At the ML-r2SCAN level, the a-HfO2/crystalline Ni3Tc interface (remark: a learned potential made the glass) shows a rigid work of separation of 1.83 J/m^2.

At the ML-r2SCAN level, largely disordered LaRe on amorphous Al2O3 with 2 O/nm² between them (remark: a learned potential made the glass) shows a rigid work of separation of 3.39 J/m^2.

At the ML-r2SCAN level, the a-HfO2/InNb interface (remark: a learned potential made the glass) shows a rigid work of separation of 0.64 J/m^2.

At the ML-r2SCAN level, the a-HfO2/Lu3Ni interface (remark: a learned potential made the glass) shows a rigid work of separation of 3.96 J/m^2.

At the ML-r2SCAN level, crystalline IrY on amorphous HfSiO4 (remark: a learned potential made the glass) shows a rigid work of separation of 2.80 J/m^2.

At the ML-r2SCAN level, the a-HfSiO4/crystalline Hf interface, with 4.5 interfacial O atoms per nm² (remark: a learned potential made the glass) shows a rigid work of separation of 2.26 J/m^2.

At the ML-r2SCAN level, the a-ZrO2/Lu3Al interface (remark: a learned potential made the glass) shows a rigid work of separation of 4.62 J/m^2.

According to ML-r2SCAN, the a-ZrO2/PbTi interface (remark: a learned potential made the glass) has a rigid work of separation of 1.44 J/m^2.

At the ML-r2SCAN level, the a-HfO2/crystalline Ti3AlN4 interface, with 4.5 interfacial O atoms per nm² (remark: a learned potential made the glass) shows a rigid work of separation of 5.17 J/m^2.

At the ML-r2SCAN level, the a-ZrO2/crystalline TiAlN2 interface (remark: a learned potential made the glass) shows a rigid work of separation of 2.46 J/m^2.

At the ML-r2SCAN level, the a-SiO2/largely disordered BeHf interface (remark: a learned potential made the glass) shows a rigid work of separation of 3.49 J/m^2.

At the ML-r2SCAN level, the a-HfSiO4/Al3Co interface, with 7 interfacial O atoms per nm² (remark: a learned potential made the glass) shows a rigid work of separation of 1.94 J/m^2.

According to ML-r2SCAN, the a-Al2O3/crystalline Hf3Ti interface, with 7 interfacial O atoms per nm² (remark: a learned potential made the glass) has a rigid work of separation of 2.38 J/m^2.

According to ML-r2SCAN, the a-Al2O3/crystalline W3VN4 interface, with 7 interfacial O atoms per nm² (remark: a learned potential made the glass) has a rigid work of separation of 3.04 J/m^2.

According to ML-r2SCAN, the a-HfO2/FeNi interface, with 7 interfacial O atoms per nm² (remark: a learned potential made the glass) has a rigid work of separation of 2.79 J/m^2.

At the ML-r2SCAN level, the a-SiO2/LuV interface (remark: a learned potential made the glass) shows a rigid work of separation of 2.85 J/m^2.

According to ML-r2SCAN, PtSi on amorphous HfO2 (remark: a learned potential made the glass) has a rigid work of separation of 1.87 J/m^2.

At the ML-r2SCAN level, CoIn on amorphous HfO2 (remark: a learned potential made the glass) shows a rigid work of separation of 0.45 J/m^2.

At the ML-r2SCAN level, largely disordered LuZn on amorphous ZrO2 (remark: a learned potential made the glass) shows a rigid work of separation of 4.37 J/m^2.

According to ML-r2SCAN, the a-HfO2/crystalline WZrC2 interface (remark: a learned potential made the glass) has a rigid work of separation of 1.85 J/m^2.

At the ML-r2SCAN level, AlCu on amorphous ZrO2 (remark: a learned potential made the glass) shows a rigid work of separation of 1.86 J/m^2.

At the ML-r2SCAN level, the a-ZrO2/Au3V interface, with 4.5 interfacial O atoms per nm² (remark: a learned potential made the glass) shows a rigid work of separation of 2.84 J/m^2.

At the ML-r2SCAN level, crystalline HfTl on amorphous ZrO2 with 4.5 O/nm² between them (remark: a learned potential made the glass) shows a rigid work of separation of 3.87 J/m^2.

According to ML-r2SCAN, the a-ZrO2/crystalline TaHf interface, with 4.5 interfacial O atoms per nm² (remark: a learned potential made the glass) has a rigid work of separation of 3.66 J/m^2.

According to ML-r2SCAN, crystalline Ti3V on amorphous Al2O3 (remark: a learned potential made the glass) has a rigid work of separation of 4.33 J/m^2.

At the ML-r2SCAN level, the a-Al2O3/LaRh interface, with 7 interfacial O atoms per nm² (remark: a learned potential made the glass) shows a rigid work of separation of 2.77 J/m^2.

According to ML-r2SCAN, the a-Al2O3/crystalline NiFe interface, with 7 interfacial O atoms per nm² (remark: a learned potential made the glass) has a rigid work of separation of 2.07 J/m^2.

At the ML-r2SCAN level, the a-HfSiO4/crystalline MoPtN2 interface (remark: a learned potential made the glass) shows a rigid work of separation of 1.25 J/m^2.

At the ML-r2SCAN level, the a-ZrO2/Mn3In interface (remark: a learned potential made the glass) shows a rigid work of separation of 0.81 J/m^2.

At the ML-r2SCAN level, the a-ZrO2/Pd3Al interface, with 7 interfacial O atoms per nm² (remark: a learned potential made the glass) shows a rigid work of separation of 3.74 J/m^2.

At the ML-r2SCAN level, the a-SiO2/BeNb interface (remark: a learned potential made the glass) shows a rigid work of separation of 2.19 J/m^2.

According to ML-r2SCAN, Ru3Ta on amorphous ZrO2 (remark: a learned potential made the glass) has a rigid work of separation of 2.58 J/m^2.